Estimates, from a fitted model

For each compound: ML-estimated ΔH_f [eV/atom]; ML-estimated Debye temperature [K]; ML-estimated melting point [K]; ML-estimated bulk modulus K [gigapascals]; ML-estimated volume per atom [Å³]
Rb3NdCd3I6Cl6: -1.56 125 704 15 36.0
RbV3(TeO6)2: -1.96 311 990 49 14.44
trigonal Ca2MgH6 (P-3m1): -0.49 597 1104 48 11.08
tetragonal TmITe (P4/nmm): -1.54 145 1541 21 36.8
AgGeSN: -0.10 258 1020 60 17.91
Tm2GeS5: -1.61 284 1545 67 21.2
cubic EuMgNi4 (F-43m): -0.28 301 1424 110 14.73
GeNF: -1.23 445 1198 65 12.82
BiS0.29Se0.71I: -0.37 130 800 23 31.4
Rb2NaLaCl6: -2.44 190 980 18 31.8
HfAs2: -0.85 347 1833 130 18.55
Al9Ni2: -0.30 486 1025 100 15.43
AlBrO: -2.54 321 1148 37 18.42
La2SmO6: -3.28 392 2278 140 14.61
FeH8WO8: -1.31 371 622 44 8.95
Ba(HF2)2: -2.84 267 574 34 12.50
PrP2: -1.21 342 1720 74 21.9
orthorhombic CuSi (Pnma): -0.05 436 951 120 14.02
Ba0.83Zn0.17O: -2.70 286 1731 80 18.89
Na2RbF3: -2.94 359 1082 39 15.70
Ru2Bi: 0.22 221 1455 170 17.32
LiZnF3: -2.86 464 1024 79 10.26
cubic Ti0.95Se0.05H1.5 (Fm-3m): -0.50 621 1445 130 8.33
Ni3H7: 0.04 565 792 130 5.82